Estimates for ideal, clean interfaces

1. Co2Si-type Ni2Ge(100)/orthorhombic Ag2BaSnSe4(001): ML-predicted r²SCAN+rVV10 (remark: this method failed a lab check: work of separation) W_sep 1.1 J m⁻²
2. tetragonal ZrH2(101)/orthorhombic ScGe2(010): ML-predicted r²SCAN+rVV10 W_sep 2.43 J m⁻²
3. β-Mn-type Mo3Al2C(110)/cubic K2SnCl6(110): ML-predicted r²SCAN+rVV10 (remark: this method failed a lab check: work of separation) W_sep 1.32 J m⁻²
4. tetragonal GeO2(110)/cubic NbRuSb(110): ML-predicted r²SCAN+rVV10 W_sep 1.93 J m⁻²
5. interface between Re(0001) and wurtzite-type GaN(10−10): ML-predicted r²SCAN+rVV10 (remark: this method failed its lab check) W_sep 2.63 J m⁻²
6. tetragonal WB(001)/hexagonal Ti(10-11): ML-predicted r²SCAN+rVV10 W_sep 5.15 J m⁻²
7. hexagonal NiAs(10-10)/hexagonal Ru7B3(0001): ML-predicted r²SCAN+rVV10 W_sep 3.3 J m⁻²
8. I4/mmm Mn2Au(001) on P63/mmc Dy(10-11): ML-predicted r²SCAN+rVV10 W_sep 2.96 J m⁻²
9. orthorhombic Pd3Te2(021)/cubic Ge(111): ML-predicted r²SCAN+rVV10 (remark: this method failed a lab check: work of separation) W_sep 1.94 J m⁻²
10. Fd-3m NdPt2(111) on I4/mcm W5Si3(101): ML-predicted r²SCAN+rVV10 W_sep 3.91 J m⁻²
11. P42/mnm TaO2(101) on Pbca ZnAs(001): ML-predicted r²SCAN+rVV10 (remark: this method failed a lab check: work of separation) W_sep 1.17 J m⁻²
12. tetragonal Cr5B3(112)/cubic Fe(110): ML-predicted r²SCAN+rVV10 W_sep 5.26 J m⁻²
13. monoclinic Pd7Se2(10-1)/chalcopyrite CaGeN2(001): ML-predicted r²SCAN+rVV10 (remark: this method failed a lab check: work of separation) W_sep 2.2 J m⁻²
14. P63/mmc Na3Sb(0001) on Pnma BeAl2O4(100): ML-predicted r²SCAN+rVV10 W_sep 1.69 J m⁻²
15. interface between CuPd(110) and ζ-Fe2N-type Mo2C(110): ML-predicted r²SCAN+rVV10 (remark: this method has passed no lab check, and failed one on pairs that react) W_sep 3.76 J m⁻²
16. PuBr3-type DyCl3(010)/tetragonal SnO2(110): ML-predicted r²SCAN+rVV10 W_sep 0.41 J m⁻²